A fitted model's guesses for known or invented materials (not calculations)

When an As-site vacancy in GaSi$_{2}$As (space group I$\bar{4}$2d) (optimal growth conditions for forming the defect) is calculated with ML-r²SCAN with HSE06 band edges (remark: further charges may be stable), the E$_{f}$(q = +1, E$_{F}$ = E$_{VBM}$) is 2.6 eV. When N on the O site in strontia (SrO) (space group Fm$\bar{3}$m) (optimal growth conditions for forming the defect) is calculated with ML-r²SCAN with HSE06 band edges (remark: further charges may be stable), the E$_{f}$(q = +1, E$_{F}$ = E$_{VBM}$) is -0.1 eV. We ran ML-r²SCAN with HSE06 band edges on As on the Zn site in zinc metasilicate (ZnSiO$_{3}$) (space group C2/c) (optimal growth conditions for forming the defect) (remark: further charges may be stable) and found that its E$_{f}$(q = +1, E$_{F}$ = E$_{VBM}$) is -1.8 eV. We ran ML-r²SCAN+rVV10 with HSE06 band edges on Se on As's site in Ba2GeAs2 (space group P21/c) (in the growth that favours it most) (remark: further charges may be stable) and found that its E$_{f}$(q = +1, E$_{F}$ = E$_{VBM}$) is 0.5 eV. We ran ML-r²SCAN+rVV10 with HSE06 band edges on Nb on the La site in CuLa$_{3}$GeSe$_{7}$ (space group P6$_{3}$) (optimal growth conditions for forming the defect) (remark: further charges may be stable) and found that its E$_{f}$(q = +1, E$_{F}$ = E$_{VBM}$) is 0.8 eV. We ran ML-r²SCAN with HSE06 band edges on a Ga self-interstitial in strontium gallate (SrGa$_{2}$O$_{4}$) (space group Fd$\bar{3}$m) (optimal growth conditions for forming the defect) (remark: further charges may be stable) and found that its E$_{f}$(q = +1, E$_{F}$ = E$_{VBM}$) is 0.2 eV. We ran ML-r²SCAN with HSE06 band edges on O on the As site in cadmium silicon arsenide (CdSiAs$_{2}$) (space group I$\bar{4}$2d) (optimal growth conditions for forming the defect) (remark: further charges may be stable) and found that its E$_{f}$(q = +1, E$_{F}$ = E$_{VBM}$) is 1.6 eV. We ran ML-r²SCAN with HSE06 band edges on Au on the Cd site in cadmium(II) oxide (CdO) (space group F$\bar{4}$3m) (optimal growth conditions for forming the defect) (remark: further charges may be stable) and found that its E$_{f}$(q = +1, E$_{F}$ = E$_{VBM}$) is 1.0 eV. When interstitial H in BiSb$_{3}$Te$_{6}$ (space group R$\bar{3}$m) (optimal growth conditions for forming the defect) is calculated with ML-r²SCAN+rVV10 with HSE06 band edges (remark: further charges may be stable), the E$_{f}$(q = +1, E$_{F}$ = E$_{VBM}$) is 1.4 eV. We ran ML-r²SCAN with HSE06 band edges on Cl on the O site in TaRhSr$_{4}$O$_{8}$ (space group Cmmm) (optimal growth conditions for forming the defect) (remark: further charges may be stable) and found that its E$_{f}$(q = +1, E$_{F}$ = E$_{VBM}$) is 0.6 eV. When Pr on Ga's site in BaNdGaO4 (space group P212121) (in the growth that favours it most) is calculated with ML-r²SCAN with HSE06 band edges (remark: further charges may be stable), the E$_{f}$(q = +1, E$_{F}$ = E$_{VBM}$) is 0.7 eV. We ran ML-r²SCAN+rVV10 with HSE06 band edges on F on the Se site in CdAg$_{2}$GeTe$_{2}$Se$_{2}$ (space group C2) (optimal growth conditions for forming the defect) (remark: further charges may be stable) and found that its E$_{f}$(q = +1, E$_{F}$ = E$_{VBM}$) is 0.8 eV.